Surrogate-model predictions

crystal  method  remark  ideal work of separation [J/m²]
hexagonal Ti$_{2}$InN(0001) with a tetragonal ZrAl$_{3}$(101) overlayer  estimated r2SCAN+rVV10  -  3.69
cubic Mo(110) with a cubic YH$_{2}$(111) overlayer  estimated r2SCAN+rVV10  -  2.58
Sc(0001)/Li-ended LiAlO$_{2}$(101) interface  estimated r2SCAN+rVV10  this method failed a lab check: a work of adhesion's change between two substrates  1.26
hexagonal VB$_{2}$(10$\bar{1}$1) with a hexagonal ScB$_{2}$(0001) overlayer  estimated r2SCAN+rVV10  -  4.36
hexagonal Ti$_{2}$AlN(0001) with a tetragonal Co$_{2}$B(211) overlayer  estimated r2SCAN+rVV10  -  5.63
cubic NaCl(110) with a hexagonal MoC(10$\bar{1}$0) overlayer  estimated r2SCAN+rVV10  this method failed a lab check: work of separation  0.46
monoclinic Cu$_{2}$GeSe$_{3}$(010) with a trigonal HfTe$_{2}$(0001) overlayer  estimated r2SCAN+rVV10  this method failed a lab check: work of separation  0.24
P-6m2 MoP(0001) on Pnma YScO3(001)  estimated r2SCAN+rVV10  this method failed a lab check: work of separation  2.18
hexagonal BeO(10$\bar{1}$0) with a hexagonal CdSe(10$\bar{1}$0) overlayer  estimated r2SCAN+rVV10  -  0.42
Y(0001)/C54-structured TiSi$_{2}$(001) interface  estimated r2SCAN+rVV10  this method has passed no lab check, and failed one on pairs that react  2.86
Fm-3m Pt(111) on C2/m NiPS3(001)  estimated r2SCAN+rVV10  this method failed a lab check: work of separation  1.38
Fm-3m PtIn2(111) on P6/mmm LaGa2(10-11)  estimated r2SCAN+rVV10  -  1.9